Machine-learning estimates for possibly hypothetical materials

Formula & Symmetry & System & Functional & Migration energy barrier [eV] \\
\hline
hexagonal La$_4$Te$_{10}$As & P6/mmm & tellurium vacancy hopping, path: the easiest & ML-r²SCAN+rVV10 on a learned potential's paths & 0.54 \\